Estimated by a model fitted to DFT

| Crystal | Method | Remark | Result |
|---|---|---|---|
| cubic YMg (110) covered by trigonal Ti3O (10-10) | ML-estimated r2SCAN+rVV10 | - | separation work 2.5 J/m2 |
| CsCl-type NdCd (110) covered by D022 NbGa3 (001) | ML-estimated r2SCAN+rVV10 | - | separation work 2.4 J/m2 |
| tetragonal PbTiO3 (100) covered by cubic V3Ge (110) | ML-estimated r2SCAN+rVV10 | this method failed a lab check: work of separation | separation work 3.3 J/m2 |
| hexagonal SrPd5 (10-10) covered by tetragonal FePd (101) | ML-estimated r2SCAN+rVV10 | - | separation work 3.3 J/m2 |
| hexagonal Hf2S (10-12) covered by cubic HfRu (100) | ML-estimated r2SCAN+rVV10 | - | separation work 5 J/m2 |
| orthorhombic Ru5Si3 (110) covered by orthorhombic ScSi (010) | ML-estimated r2SCAN+rVV10 | - | separation work 4.2 J/m2 |
| Au (111) on a KCl (110) (rock salt type) substrate | ML-estimated r2SCAN+rVV10 | this method failed a lab check: a work of adhesion's change between two substrates | ideal work of separation (W_sep) 0.4 J/m2 |
| Fm-3m Pd(100) on Im-3m W(100) | ML-estimated r2SCAN+rVV10 | - | separation work 5.2 J/m2 |